Formula, Symmetry, Case, Method, Remark, Result
NiZn4VS8, "R3m, no. 160", -, ML-r2SCAN, -, width of the widest forbidden frequency range between phonon bands 21 1/cm
calcium hydride, "Ibam, no. 72", -, ML-r2SCAN, -, Young's modulus 77 GPa
Sr15Ca7Zn10Ag2Hg7, "R3m, no. 160", -, ML-r2SCAN, -, lowest plasma frequency ωp 1.68 eV
Zn2Si4Ni3Ir, Pmma, -, ML-r2SCAN, -, crystallographic density Dx 7.80 g/cm3
Ba3NiNb2O9, P-3m1, -, ML-r2SCAN, -, Poisson ratio (ν) 0.264
BaNbS2O8F3, "P42/mcm, no. 132", -, ML-r2SCAN, -, average phonon frequency ⟨ω⟩ 447 1/cm
barium metaniobate, "C2/m, no. 12", -, ML-r2SCAN, -, 66 component of the elastic stiffness tensor in Voigt notation 40.7 GPa
RbTlBr4, "I41/a, no. 88", -, ML-r2SCAN+rVV10, -, predicted smallest valence-to-conduction band separation at the same k-point 2.18 eV
"MgTe0.125S0.875–Al0.3125Ga0.6875As0.8125Sb0.1875 heterointerface, strained to GaAs (001)", -, -, ML-HSE06 with spin–orbit coupling, -, predicted energy gap of Al0.3125Ga0.6875As0.8125Sb0.1875 1.46 eV
Ba3Zn3PtO8, R-3m, -, ML-r2SCAN with spin–orbit coupling, -, spin-splitting strength α in the conduction band 0.0000 eV Å
CaYFe24WO38, "P1, no. 1", -, ML-r2SCAN+U, -, bulk/shear modulus ratio 2.71
CaTi7Mn7ThO24, "P1, no. 1", -, ML-r2SCANh, -, μ0M 0.021 T
Lu2Mn5AlGe3Au2, "P4/mbm, no. 127", -, ML-r2SCAN, -, ε2 at 1.25 eV excluding the intraband (Drude) term 25.0
Ca3Mg12Ge2Au5, P-31m, -, ML-r2SCAN, -, total solar absorptance of an opaque surface 32.8 %
Li5ScO4, "Pmmn, no. 59", T = 300 K, ML-r2SCAN, -, c-axis lattice thermal conductivity 5.9 W/m-K
lanthanum disilicate, "C2/m, no. 12", Eu atom occupying a La lattice site, ML-r2SCAN with HSE06 band edges, further charges may be stable, trap depth Ec − Et (1-/0) 2.40 eV